Estimates, from a fitted model

compound | ML-estimated mean atomic volume [Å³ per atom]
CaSb2Fe2O9 (#139) | 11.63
AgCs5C3SIN | 33.5
Tl2CuC2S6 | 22.3
Ba4NaTa3O12 | 14.27
H4C4.3Pb0.7ClO | 12.59
Rb2VKO4 | 19.32
Hf3In | 21.7
Zr2Cr4Ga8Si7C8 | 12.70
CaO11Ta2V2 | 14.24
Rb2In2GeSe6 | 31.3
CsK2PdCl5 | 30.8
H6C9SO3 | 10.58
CsTb2Ag3S5 | 23.9
Sm2Pd2Si | 20.9
Rb4LiYI2Cl6 | 33.3
GaSbS3 | 24.2